These calculated values have been blurred a little, so none is exact

approximate r2SCAN run on MgO, In_i diffusion, triply positive (remark: In r2SCAN a form with the displaced host atom further from the guest, or the host further rearranged, lies up to 0.9 eV below the lowest compact form) finished: migration barrier (in all three dimensions) = 1.89 eV
approximate r2SCAN run on HfSiO4 (space group I41/amd), S migration by the interstitial mechanism, zircon-type, charge +2 finished: migration barrier (along [0 0 1]) = 1.36 eV
approximate HSE06 run on GeO2 (space group P42/mnm), Si_i diffusion, rutile, net charge +4 finished: migration barrier (along [0 0 1]) = 0.97 eV
approximate r2SCAN run on Al2O3 (space group C2/m), Sc migration by the vacancy mechanism, θ-phase, on Al's site, paired with a vacancy of Al, charge -3 finished: migration barrier (along [0 1 0]) = 2.26 eV
approximate HSE06 run on GaAs, Sn_i diffusion, net charge 0 (remark: The lowest form's or the saddle's largest moves, in the smaller cell and then in HSE06, add up to over 0.8 Å, so HSE06's value is less sure) finished: migration barrier (in all three dimensions) = 0.69 eV
approximate r2SCAN run on CdTe, K_i diffusion, singly positive finished: migration barrier (in all three dimensions) = 0.88 eV
approximate r2SCAN run on GaN (space group P63mc), B migration by the interstitial mechanism, wurtzite, charge +1 finished: migration barrier (within the (0 0 1) plane) = 0.98 eV
approximate r2SCAN run on SiO2 (space group P3221), Sb migration by the interstitial mechanism, α-quartz, charge +3 (remark: The lowest form's or the saddle's largest moves, in the smaller cell and then in HSE06, add up to over 0.8 Å, so HSE06's value is less sure) finished: migration barrier (along [0 0 1]) = 0.43 eV
approximate HSE06 run on Y2O3 (space group Ia-3), Si_i diffusion, bixbyite, net charge +4 finished: migration barrier (in all three dimensions) = 2.58 eV
approximate r2SCAN run on Si3N4 (space group P63/m), Ge_i diffusion, β-phase, net charge 0 finished: migration barrier (along [0 0 1]) = 0.46 eV
approximate r2SCAN run on In2O3 (space group Ia-3), As_i diffusion, bixbyite, net charge +5 (remark: r2SCAN's barrier changed by -0.31 eV from the smaller supercell to the larger, so it may not be converged in the cell's size; In r2SCAN a form with the displaced host atom further from the guest, or the host further rearranged, lies up to 0.2 eV below the lowest compact form) finished: migration barrier (in all three dimensions) = 1.31 eV
approximate r2SCAN run on HfO2 (space group Pca21), vacancy-mediated W diffusion on the Hf sublattice, polar orthorhombic, doubly negative finished: migration barrier (along [1 0 0]) = 2.74 eV
approximate HSE06 run on ZrO2 (space group P21/c), Ca migration by the interstitial mechanism, monoclinic, charge +2 finished: migration barrier (within the (-1 0 2) plane) = 2.08 eV
approximate r2SCAN run on Sc2O3 (space group Ia-3), vacancy-mediated F diffusion on the O sublattice, bixbyite, singly positive (remark: At the highest saddle the closed shell isn't the lowest electronic state) finished: migration barrier (in all three dimensions) = 2.24 eV
approximate r2SCAN run on BN (space group F-43m), vacancy-mediated As diffusion on the N sublattice, zinc-blende, singly positive finished: migration barrier (in all three dimensions) = 7.6 eV
approximate r2SCAN run on SiC (space group P63mc), Ni migration by the interstitial mechanism, 4H, charge 0 finished: migration barrier (within the (0 0 1) plane) = 1.21 eV
approximate HSE06 run on Ga2O3 (space group C2/m), Y migration by the vacancy mechanism, β-phase, on Ga's site, paired with a vacancy of Ga, charge -3 (remark: r2SCAN's barrier changed by +0.34 eV from the smaller supercell to the larger, so it may not be converged in the cell's size; In r2SCAN a form with the empty site further from the guest, or the host further rearranged, lies up to 0.2 eV below the lowest compact form) finished: migration barrier (along [0 1 0]) = 1.64 eV
approximate r2SCAN run on ZnO, Pd_i diffusion, singly positive, unpaired electrons: 1 finished: migration barrier (within the (0 0 1) plane) = 0.8 eV
approximate r2SCAN run on ZnTe, O_i diffusion, net charge 0 finished: migration barrier (in all three dimensions) = 0.64 eV
approximate r2SCAN run on LiTaO3 (space group R3c), vacancy-mediated N diffusion on the O sublattice, rhombohedral, singly positive finished: migration barrier (within the (0 0 1) plane) = 1.41 eV